These calculated values have been blurred a little, so none is exact

formula; space group; case; theory; remark; energy gain upon v_Hf(-4) + v_O(+1) → v_Hf–v_O(-3) [eV]
HfZrO4; Pc; vacancy of Hf next to a vacancy of O, an ordered alloy; approximate HSE06; v_Hf can rearrange into a lower defect; 1.5